Neural-network predictions for known or invented materials (not calculations)

Compound, Symmetry, Theory, Remark, Estimated band gap E_g [eV]
triclinic Ca5Cr2N7, No. 2, ML-hybrid DFT (HSE06), -, 2.03
tetragonal CsMn2ClO7, No. 82, ML-hybrid DFT (HSE06), -, 2.69
cubic CoSbTe, No. 198, ML-hybrid DFT (HSE06), -, 0.76
trigonal C18H18O4, No. 157, ML-hybrid DFT (HSE06), -, 3.86
trigonal LiAgTcCl6, No. 163, ML-hybrid DFT (HSE06), -, 2.47
Tl2NdTmO6, Pc, ML-hybrid DFT (HSE06), 4f levels left out, 2.38
trigonal Cs2NaIrBr6, No. 164, ML-hybrid DFT (HSE06), -, 3.11
Cs2KNbTe4, I-42m, ML-hybrid DFT (HSE06), -, 1.76
monoclinic Zn5CdS6, No. 5, ML-hybrid DFT (HSE06), -, 3.07
Ge3Te10As8S6, P1, ML-DD-r2SCANH with spin-orbit coupling, -, 0.82
(C2As2)(Cl2), R-3m, ML-HSE06+D3, -, 1.80
rhombohedral CaZrBr6, No. 148, ML-PBE0, -, 4.47
tetragonal Na2SrAl2SiSe4(PSe4)2, No. 142, ML-hybrid DFT (HSE06), -, 2.78
trigonal BGeO3, No. 162, ML-GW (G₀W₀@r2SCAN), -, 6.64
monoclinic Zn23SiSe18S6, No. 8, ML-hybrid DFT (HSE06), -, 1.45
Eu2GeO4, P1, an ML model of an optimally tuned hybrid, -, 1.79
KZrCu2P3Se10, Cc, ML-DD-RSH-CAM with spin-orbit coupling, -, 2.49
CuClF10, C2/m, ML-hybrid DFT (HSE06), -, 2.01
SrCa7Tl2In14S32, P4122, ML-G0W0 with spin-orbit coupling, -, 1.79
rhombohedral Rb4CeAc3S8, No. 166, ML-DD-r2SCANH with spin-orbit coupling, -, 3.84
orthorhombic MnIn2SO3, No. 74, ML-hybrid DFT (HSE06), -, 1.14
rhombohedral thallium tin trichloride, No. 148, ML-GW (G₀W₀@r2SCAN), -, 4.99
La9Al5O19, Fmm2, ML-hybrid DFT (HSE06), -, 1.37
monoclinic Ag15Zn8InGe8Se32, No. 3, ML-HSEsol, -, 0.85
SrTl2Te2O2, F222, ML-DD-r2SCANH with spin-orbit coupling, -, 0.94
rhombohedral Cs3CeY3Te8, No. 166, ML-hybrid DFT (HSE06), -, 1.31
orthorhombic PdGeS3, No. 58, ML-hybrid DFT (HSE06), -, 2.21
monoclinic Ag3MnBr8, No. 12, ML-hybrid DFT (HSE06), -, 0.00
rhombohedral CdIn6Cl8, No. 148, ML-hybrid DFT (HSE06), -, 3.18
VBiAs, Pnma, ML-GW (G₀W₀@HSE06), -, 0.31
orthorhombic AgPdCoO4, No. 74, ML-hybrid DFT (HSE06), -, 1.61
tetragonal In2AlP3, No. 119, ML-DD-RSH-CAM with spin-orbit coupling, -, 2.20